ML-r²SCAN with hybrid band edges predicts that amorphous B2O3 on Si (remark: a learned potential made the glass; this method failed a lab check) has an electron barrier of 3.71 eV.

ML-r²SCAN with hybrid band edges predicts that the interface between amorphous Si0.5Y0.5O1.5N0.17 and silicon (remark: a learned potential made the glass; this method failed a lab check) has an electron barrier of 2.06 eV.

ML-r²SCAN with hybrid band edges gives the interface between amorphous Hf2Sc2O7 and 1L-WSe2 (remark: a learned potential made the glass; this method failed a lab check) an electron barrier of 1.81 eV.

ML-r²SCAN with hybrid band edges gives the interface between amorphous Sc0.7Ti0.3O1.65 and 1L-MoTe2 (remark: a learned potential made the glass; this method failed a lab check) an electron barrier of 1.37 eV.

ML-r²SCAN with hybrid band edges gives the interface between amorphous Al0.5B0.5O0.33N0.78 and 1L-WS2 (remark: a learned potential made the glass; this method failed a lab check) an electron barrier of 1.79 eV.

ML-r²SCAN with hybrid band edges predicts that the interface between amorphous B0.9Ta0.1O1.6 and InGaAs2 (remark: a learned potential made the glass; this method failed a lab check) has an electron barrier of 3.81 eV.

ML-r²SCAN with hybrid band edges gives the interface between amorphous vanadium pentoxide and gallium nitride (remark: a learned potential made the glass; this method failed a lab check) an electron barrier of 0.59 eV.

ML-r²SCAN with hybrid band edges gives amorphous SnZnO2 on Si (remark: a learned potential made the glass; this method failed a lab check) an electron barrier of -0.97 eV.

ML-r²SCAN with hybrid band edges gives amorphous Pr0.9Al0.1O1.09N0.27 on GaN (remark: a learned potential made the glass; this method failed a lab check; 4f levels left out) an electron barrier of 0.94 eV.

ML-r²SCAN with hybrid band edges gives the interface between amorphous PYO4 and InGaAs2 (remark: a learned potential made the glass; this method failed a lab check) an electron barrier of 4.15 eV.

ML-r²SCAN with hybrid band edges predicts that amorphous Ho0.6Sc0.4O1.5 on Si (remark: a learned potential made the glass; this method failed a lab check; 4f levels left out) has an electron barrier of 1.66 eV.

ML-r²SCAN with hybrid band edges gives the interface between amorphous P0.6Hf0.4O2.3 and gallium nitride (remark: a learned potential made the glass; this method failed a lab check) an electron barrier of 3.71 eV.

ML-r²SCAN with hybrid band edges predicts that the interface between amorphous Sc0.8La0.2O1.5 and 1L-MoS2 (remark: a learned potential made the glass; this method failed a lab check) has an electron barrier of 3.24 eV.

ML-r²SCAN with hybrid band edges predicts that the interface between amorphous Al0.9La0.1O1.5 and germanium (remark: a learned potential made the glass; this method failed a lab check) has an electron barrier of 2.95 eV.

ML-r²SCAN with hybrid band edges predicts that the interface between amorphous scandium oxide and indium arsenide (remark: a learned potential made the glass; this method failed a lab check) has an electron barrier of 3.30 eV.

ML-r²SCAN with hybrid band edges gives the interface between amorphous Mg0.7Ga0.3O1.15 and gallium nitride (remark: a learned potential made the glass; this method failed a lab check) an electron barrier of 0.67 eV.